Formula; Symmetry; System; Method; Remark; Result
ErPt2 on Si(111); -; -; ML-r2SCAN with HSE06 band edges; "this method failed a lab check; 4f levels left out"; n-type Schottky barrier height 0.60 eV
Zn3SbCl3; #221; -; ML-hybrid DFT (HSE06); -; predicted E_g 1.50 eV
IrPd3; #194; -; ML-DFT (r2SCAN); -; rigidity modulus 54 GPa
Al2InMn; #123; (001) facet; ML-DFT (r2SCAN); -; workfunction 4.18 eV